According to ML-r2SCAN meta-GGA, Cd2ZrS8O28 (P21/c, #14) has an effective hole mass of 23.1 m_0.
According to ML-r2SCAN+rVV10, RaCaSiS4 (P21/m, #11) has an effective hole mass of 1.02 m_0.
According to ML-r2SCAN+rVV10, CrO2F2 (P21/c, #14) has an effective hole mass of 16.6 m_0.
According to ML-r2SCAN+rVV10, C8H8Cl4N4Tc (Cmce, #64) has an effective hole mass of 10.3 m_0.
According to ML-HSE06 with spin-orbit coupling where it matters, averaged at 300 K, over all directions, Ge4InAsTe4 (Cmc21, #36) (carriers: holes) has an average hole effective mass (HSE06) of 0.311 m_0.
At the ML-r2SCAN+rVV10 level, Tl2SeI6 (Fm-3m) shows an effective hole mass of 1.08 m_0.
According to ML-r2SCAN meta-GGA, AgIrO2 (P2/m, #10) has an effective hole mass of 1.27 m_0.
At the ML-r2SCAN+U level, MgCrF5 (R3, #146) shows an effective hole mass of 18.5 m_0.
According to ML-r2SCAN meta-GGA, Hf2TiGa4Co2O15 (C2/c, #15) has an effective hole mass of 6.6 m_0.
At the ML-r2SCAN+rVV10 level, LiCrTe2 (R3m, #160) shows an effective hole mass of 0.69 m_0.
According to ML-r2SCAN meta-GGA, Sc4As2Se4S5 (P1, #1) has an effective hole mass of 1.14 m_0.
At the ML-r2SCAN+rVV10 level, Na2Sr21CdTe14Br18 (P1, #1) shows an effective hole mass of 2.12 m_0.
At the ML-r2SCAN+U level, Bi2Ni2O5 (P2, #3) shows an effective hole mass of 3.11 m_0.
According to ML-r2SCAN meta-GGA, RaAl2O(LaO3)2 (Pm, #6) has an effective hole mass of 2.69 m_0.
According to ML-r2SCAN meta-GGA, CdBeSe2 (Cm, #8) has an effective hole mass of 0.63 m_0.
According to ML-r2SCAN+rVV10, C8H4N2As2 (P1, #1) has an effective hole mass of 2.37 m_0.